Estimates, from a fitted model

For each compound: ML-estimated fundamental gap [eV]; ML-estimated bulk modulus [GPa]; ML-estimated volume per atom [Å³ per atom]; ML-estimated Debye temperature [K]
Na2Sn2Se4.9S0.1 is 2.02 21.0 28 170
BaS4SiSr is 4.08 37.7 25 250
FeLaOS2 is 1.22 79 18.3 300
La8S15Sc2 is 2.05 75 24 300
Cs2.82Rb0.18Zr2P5S18 is 2.70 17.2 27 200
Cd0.97Nd0.03O is 2.61 145 13.2 340
Ba0.62Sr0.38Si2 is 1.22 41.6 25 330
Cs2O17Rb2Sc10 is 5.10 99 14.8 450
CeRbS4Si is 2.87 30.3 26 240
BaMnH9 is 2.61 27.2 10.0 350
EuSrF5 is 4.80 73 14.1 330
AgS3ScSr is 2.31 64 21 290
Hf0.68Ti0.32Se2 is 0.43 37.4 24 200
GaInMgTe4 is 1.70 28.3 33 180
Mn7NiO12 is 1.68 163 10.3 510
MgCrSe3 is 0.98 57 21 260